Surrogate-model predictions

| Formula | Method | Remark | Work of separation [J/m²] |
|---|---|---|---|
| NiAs-type RhTe(10-10)/tetragonal Bi<sub>2</sub>OS<sub>2</sub>(001) interface | ML-r²SCAN+rVV10 | this method failed a lab check: work of separation | 0.33 |
| bcc W(100)/rhombohedral Ca<sub>2</sub>Pt<sub>3</sub>O<sub>8</sub>(0001) interface | ML-r²SCAN+rVV10 | this method failed a lab check: work of separation | 3.89 |
| hexagonal Ru(0001)/tetragonal TiH<sub>2</sub>(101) interface | ML-r²SCAN+rVV10 | - | 3.8 |
| rhombohedral PdCoO<sub>2</sub>(01-15)/tetragonal AgInSe<sub>2</sub>(101) interface | ML-r²SCAN+rVV10 | this method failed a lab check: work of separation | 1.52 |
| Au(001) on ZnF2(100) (rutile structure) | ML-r²SCAN+rVV10 | this method has passed no lab check, and failed one on pairs that react | 0.42 |
| tetragonal NbTe<sub>4</sub>(111)/cubic Na<sub>2</sub>Se(111) interface | ML-r²SCAN+rVV10 | this method failed a lab check: work of separation | 0.28 |
| cubic CsAu(110)/cubic ZnS(110) interface | ML-r²SCAN+rVV10 | - | 0.46 |
| cubic CeO<sub>2</sub>(111)/rhombohedral BiI<sub>3</sub>(0001) interface | ML-r²SCAN+rVV10 | - | 0.28 |
| Pbcn Rh2O3(001) on F-43m SiC(110) | ML-r²SCAN+rVV10 | - | 4.27 |
| cubic LaH<sub>2</sub>(111)/tetragonal PrSF(001) interface | ML-r²SCAN+rVV10 | this method failed a lab check: work of separation | 1.07 |
| rhombohedral Sb(01-15)/orthorhombic FeAl<sub>6</sub>(001) interface | ML-r²SCAN+rVV10 | - | 1.31 |
| cubic LaRh<sub>2</sub>(111)/rhombohedral Bi(01-12) interface | ML-r²SCAN+rVV10 | - | 2.2 |
| hexagonal NbAu2(11-20)/tetragonal Cu2ZnGeS4(001) | ML-r²SCAN+rVV10 | this method failed a lab check: work of separation | 1.35 |
| hexagonal Zr<sub>5</sub>Ge<sub>3</sub>(10-10)/L21 Co<sub>2</sub>MnAl(110) interface | ML-r²SCAN+rVV10 | - | 3.74 |
| La(001)/MoC(10−10) | ML-r²SCAN+rVV10 | this method has passed no lab check, and failed one on pairs that react | 3.63 |
| A15 Cr<sub>3</sub>Si(111)/antiperovskite Na<sub>3</sub>OCl(100) interface | ML-r²SCAN+rVV10 | this method failed a lab check: work of separation | 2.15 |